| Formula | Space group | Case | Method | Remark | Result |
|---|---|---|---|---|---|
| non-crystalline Se<sub>63</sub>Bi<sub>18</sub>Ge<sub>12</sub>Ga<sub>7</sub> | - | - | ML-r²SCAN+rVV10 | a learned potential made the glass | formation energy E<sub>f</sub> -0.28 eV atom⁻¹ |
| Fe<sub>32</sub>O<sub>35</sub> | P1, #1 | neutral O vacancy, at the O-rich extreme | ML-r²SCAN+U | - | E<sub>f</sub> 3.28 eV |
| CaPr3Cu4 | R-3m | - | ML-r²SCAN+rVV10 | 4f levels left out | estimated energy gap 0.00 eV |
| RhRuSi3 | I4mm | - | ML-DFT (r2SCAN) | - | plasma frequency 4.22 eV |